Learned estimates of DFT results for materials that may not exist (not first-principles results):

germanium-antimony-selenium glass (38 at.% Ge, 46 at.% Sb and 16 at.% Se) / ML-r2SCAN+D3 (remark: a learned potential made the glass) / energy of formation (E_form) 0.0 eV atom⁻¹